Estimated by a model fitted to DFT

{"formula": "CuS2(100)/GaAs(110) interface", "xc": "surrogate r2SCAN+rVV10", "remark": "this method failed a lab check: work of separation", "work of separation [J/m²]": 0.6}
{"formula": "Ti2GaC(10-10)/AgGaTe2(101) interface", "xc": "surrogate r2SCAN+rVV10", "remark": "this method failed a lab check: work of separation", "work of separation [J/m²]": 1.1}